ML-r²SCAN+rVV10 predicts that Na(O2)F2 [P-1] has a hole effective mass of 9.6 m0. ML-r²SCAN predicts that dinickel phosphide/O-terminated diamond(110) has an interfacial energy of 0.68 J/m^2. ML-HSE06 predicts that Zn2PS3Br [P21/m] has an estimated electronic band gap of 3.30 eV. ML-r²SCAN gives a neutral F vacancy in thallium(III) fluoride [Pm-3m] (fluorine chemical potential at its upper limit) a formation enthalpy of 2.59 eV. an ML model of the study of adsorption in HSE06+D4 (starting from r²SCAN's structures) gives the (001) surface of Ca8B3N8 [C2/m] a ΔE_ads of F (HSE06-D4) of -2.88 eV. ML-r²SCAN+rVV10 predicts that the (001) facet of Tl2ThTe3 [P2_1/m] has an ionization energy of 4.53 eV. ML-r²SCAN+U predicts that Cu(HSO4)2 [P-1] has a hole effective mass of 9.1 m0. ML-r²SCAN+rVV10 gives calcium metaniobate (010) on a magnesium selenide (100) substrate (remark: this method failed a lab check) a work of separation per unit area of 0.93 J/m^2. ML-HSE06 predicts that HfTiN2Br2 [Pmm2] has an estimated electronic band gap of 1.91 eV. ML-r²SCAN+rVV10 predicts that AgTe [Pnnm] has an estimated electronic band gap of 0.00 eV. ML-HSE06 + SOC gives Si0.09375Ge0.90625/GaAs on Ge(001) (remark: this method failed a lab check) a conduction-band offset (GaAs minus Si0.09375Ge0.90625) of -0.02 eV. ML-r²SCAN predicts that rhodium/diamond(001) has an interfacial energy of 3.72 J/m^2. ML-r²SCAN predicts that TlNbO2Cl2 [Amm2] has an effective mass of electrons of 1.05 m0. ML-r²SCAN predicts that Pd2CuZn3 [P4/mmm] has a bulk modulus K of 151 GPa. ML-r²SCAN with hybrid band edges predicts that the a-Sr0.7Y0.3O1.15/4H-SiC heterojunction (remark: a learned potential made the glass; this method failed a lab check) has a CBO (barrier for electrons) of -0.54 eV. ML-r²SCAN predicts that CoY on amorphous ZrO2 (remark: a learned potential made the glass) has a rigid work of separation of 3.59 J/m^2.